# Values estimated by a neural network

[ML-DFT-r2SCAN] VRuRh6Ir intermetallic in Fmm2: interband imaginary permittivity ε″ at 0.5 eV = 217
[ML-r²SCAN with HSE06 band edges] zircon-type TbPO4, F substituting for O (F_O), at the chemical potential limit most favorable to the defect (remark: further charges may be stable): defect formation energy ΔHD,q (q = +1, EF = EV) = -2.5 eV
[ML-r²SCAN+rVV10 shifted to the HSE06 gap] Tl4SnS3 (thallium tin sulfide) in P4/ncc: lowest photon energy with direct absorption coefficient α_dir ≥ 10 μm⁻¹ = 1.9 eV
[ML-DFT-r2SCAN] LaY2Mn5Si3 in P-3: largest magnetic moment from the spin density integrated over an atomic sphere = 3.7 Bohr magnetons
[ML-r²SCAN shifted to the HSE06 gap] ordered Na1.5Li0.5ZrS3 in C2/m: birefringence Δn at 589 nm = 0.3
[ML-DFT-r2SCAN] La4YTi2Ga3Rh5 in P-1: energy of cohesion = 5.1 eV/atom
[ML-DFT-r2SCAN] Mg2B3 (magnesium boride) in Cmcm: N(EF) = 0.19 per eV per atom
[ML-r²SCAN + spin-orbit coupling] Mg5P2Te2 in P-4m2: valence-band spin splitting = 0.0 meV
[ML-DFT-r2SCAN] Mg2Ni12Bi7 in P-6: plasma frequency along the direction where it is lowest = 2.3 eV
[ML-r²SCAN + spin-orbit coupling] Ba3Sr4CaBe4As8 in Cmc21: conduction band spin-splitting energy = 0 meV
[ML-DFT-r2SCAN] LaEr5 in P4/mmm: N(EF) = 1.1 per eV per atom
[ML-DFT-r2SCAN] Sr9Mg3Ni3PdRh16 in P21/m: characteristic Debye temperature Θ = 270 K